Surrogate-model predictions

## MgI2 (0001)/SiO2 (001) [I-42d]
ML-estimated r2SCAN+rVV10 results
interfacial work of separation: 0.2 J m-2

## MoN (10-10)/Bi2GeO5 (100)
ML-estimated r2SCAN+rVV10 results
remark: this method failed a lab check: work of separation
interfacial work of separation: 1.6 J m-2

## CoGe (100)/Cu (100)
ML-estimated r2SCAN+rVV10 results
interfacial work of separation: 3 J m-2

## BaZnOS (010)/Ba3P4 (110)
ML-estimated r2SCAN+rVV10 results
interfacial work of separation: 0.6 J m-2

## Ru (0001)/CdAs2 (100)
ML-estimated r2SCAN+rVV10 results
remark: this method failed a lab check: work of separation
interfacial work of separation: 2.2 J m-2

## cubic La (100)/tetragonal HfO2 (101)
ML-estimated r2SCAN+rVV10 results
remark: this method failed a lab check: work of separation
interfacial work of separation: 1.6 J m-2

## cubic GaN (100)/SnS2 (0001)
ML-estimated r2SCAN+rVV10 results
interfacial work of separation: 0.6 J m-2

## YIr2 (100)/Ta3I7 (001)
ML-estimated r2SCAN+rVV10 results
remark: this method failed a lab check: work of separation
interfacial work of separation: 0.9 J m-2